Estimates for ideal, clean interfaces

R-3m PdCoO2(01-12) on Pm-3m YbPd(110) was studied in ML-estimated r2SCAN+rVV10, where its work of separation W_sep equals 2.52 J/m^2.
Within ML-estimated r2SCAN+rVV10, Pm-3m TbMg(111) on P213 RuSi(110) (remark: this method failed a lab check: work of separation) is found to have a work of separation W_sep of 3.25 J/m^2.